# room-temperature ML-estimated band gap for Ag₃CsTe₂
value = '0.88 eV'
The ML-estimated band gap of Pr₄KP₇Cl₁₀O₂₃ is on the order of 7.07 electron volts.
The ML-estimated band gap of SrCaIn₀.₁₅Fe₃.₈₅O₈ takes the value 1.99 electronvolts.
Among its properties, SrCeN1.92C0.08 has an ML-estimated band gap of 1.58 eV.
Cs₂H₉Re is associated with an ML-estimated energy gap of 5.08 electron volts.
Actually the ML-estimated band gap of In₅Na₁₅Ge₃As₄P₁₀ is 1.30 eV.
One useful number: hexagonal Zn₀.₉₅Cd₀.₀₅O [#186] has an ML-estimated band gap of 3.06 eV.
The ML-estimated band gap of Sr₂GeO₄ is 5.19 eV.
Q: What is the ML-estimated band gap of Hf₂Sr₂BaS₇?
A: 1.93 eV.
If I recall correctly, CsSn₀.₅₈Ge₀.₄₂Br₃ has an ML-estimated band gap of 1.9 eV.
Similarly, the ML-estimated E_g of GdSbYO₄Br is 2.3 eV.
Similarly, the ML-estimated band gap of SnAgNaS₃ is 2.55 eV.
Answer: the room-temperature ML-estimated bandgap of RbZnSbSe3 (space group Cmcm) is 1.58 electron volts.
The ML-estimated band gap of Pt₃Zn₃ZrO₁₁ is generally given as 2.37 electronvolts.
The tabulated ML-estimated band gap of TbV₂Bi₀.₉₂La₀.₀₈O₈ is 2.54 eV.
Furthermore, TiS₁.₉₆O₀.₀₄ exhibits an ML-estimated band gap of 0.78 eV.